Learned estimates of DFT results (not calculations):

Formula & Functional & Remark & Electron tunneling barrier [eV] \\
\hline
amorphous Ca0.7La0.3O1.5 on InGaAs2 & ML-r²SCAN with hybrid band edges & a learned potential made the glass; this method failed a lab check & 2.59 \\
amorphous Y0.7Si0.3O1.41N0.16 on monolayer WSe2 & ML-r²SCAN with hybrid band edges & a learned potential made the glass; this method failed a lab check & 2.53 \\
GaN–a-Al0.6Ho0.4O1.29N0.14 interface & ML-r²SCAN with hybrid band edges & a learned potential made the glass; this method failed a lab check; 4f levels left out & 1.87 \\
GaP–a-In0.8Y0.2O1.5 interface & ML-r²SCAN with hybrid band edges & a learned potential made the glass; this method failed a lab check & -1.36 \\